Please note that all values here are machine-learned estimates of the indicated method's results, not actual calculations or measurements. Some random noise has been added.

If surrogate r2SCAN is used for a single As atom replacing Si at the interface between HfZn2 (relaxed from COD 7221109) and Si(110) (remark: an idealized interface), the resulting segregation energy (best interface site versus semiconductor bulk, negative values favour pile-up) is -0.9 eV.
The value we adopt for the surrogate HSE06 interstitial binding energy (relative to the existing neutral cluster and a distant neutral interstitial, positive if bound) of the S_i defect added to a monovacancy with three Sb substituted in its first shell in germanium is about 1.1 eV.
The surrogate HSE06 prediction for the association energy (energy released on pairing, with all species neutral) of interstitial Mo and W on a host lattice site in adjacent positions in the germanium lattice is 2.3 eV.
According to surrogate r2SCAN, the relaxed work of adhesion for the Pb(111)/HfGeO4(112) (scheelite structure) interface with Cl at an areal density of 11.7 nm^-2 (remark: not checked against measurements) equals 0.5 J/m2.
Note that the surrogate HSE06 neutral-pair binding energy (positive when the pair is more stable than its separate neutral parts) for an extra Ag atom between lattice sites in the first coordination shell of substitutional Ge on the Si site in orthorhombic Si2N2O is about 1.0 eV.
Density functional theory with surrogate r2SCAN puts the segregation energy (minimum dopant energy over interface sites minus its energy within the semiconductor) for P substituting for Si in the interfacial region of ZrW2/Si(110) (remark: an idealized interface) at -1.68 eV.
If surrogate r2SCAN is used for a layer of Pt(001) on a substrate of Li-ended γ-LiAlO2-type LiAlO2(101) with 2.4 S atoms per square nanometre sandwiched between them (remark: not checked against measurements), the resulting relaxed work of separation (impurity left on the energetically preferred surface) is 0.7 J/m².
For the Na interstitial immediately neighbouring one Al atom in an interstitial position in TiO2 (P42/mnm), the binding energy (cost of moving the two defects far apart, all species neutral) expected from surrogate HSE06 is 0.5 eV.
Surrogate HSE06 puts the pair binding strength (energy by which the neutral pair lies below its separate neutral constituents) for Mg occupying one Sn site adjacent to a single Pt atom replacing Sn in SnO2 (P42/mnm) at 0.8 eV.
Surrogate r2SCAN interfacial segregation energy (energy at the preferred interface site, taking the semiconductor interior as zero) for the Ag (fcc)/SiGe(001) interface with one Cu atom in an interstitial position (remark: an idealized interface): -1.2 eV.
Question: For a complex of interstitial Ti and Br at a site normally held by C at nearest-neighbour separation in 4H-SiC, what is the binding energy (energy released when two neutral defects form a neutral pair) in surrogate HSE06? Answer: 0.48 eV.
We consider an extra F atom between lattice sites sitting between the amorphous Zr0.9Y0.1O1.95 film and the Si(001) surface (remark: an idealized interface; a learned potential made the glass), for which the surrogate r2SCAN interfacial segregation energy (energy at the preferred interface site, taking the semiconductor interior as zero) is -2.66 eV.
Density functional theory with surrogate r2SCAN puts the relaxed interfacial work of separation for the Co(0001)/fluorite-type CaF2(111) interface with 3.9 F atoms per square nanometre (remark: not checked against measurements) at 0.3 J/m².
What does surrogate r2SCAN+rVV10 give for the work of separation after relaxation of the Pt(001)-on-HfSiO4(100) (zircon structure) interface carrying S at 0.20 monolayer coverage (remark: this method failed a lab check: a work of adhesion's change between two substrates)? 0.86 J/m².
Within surrogate r2SCAN, the dopant segregation energy for Al on a host lattice site at the interface of YIr2 on Ge(110) (remark: an idealized interface) comes to -1.17 eV.
